Estimates, from a fitted model

Columns: ML-estimated α_L [10⁻⁶/K]; ML-estimated melting temperature T_m [K]; ML-estimated average volume per atom [Å³]; ML-estimated microhardness [GPa]; ML-estimated polycrystalline bulk modulus [GPa]
SrGd2CoO5: 12 2119 13.53 7.3 132
In4Ge3O12: 5.7 1804 12.35 8.0 151
O6RbSe2Yb: 18 1164 16.79 3.38 35.4
tetragonal Zn1.9Ca0.1NiN2 (I4/mmm): 14 1481 11.23 6.0 139
Rb7Pb3Cl19: 39 675 29.9 0.73 12.3
Re3Ge: 6.9 2132 14.46 10.0 298
Ca4YAl0.01B2.99O10: 7.1 1812 12.49 6.7 103
hexagonal H3AlCN (P63/mmc): 20 542 11.19 3.21 15.1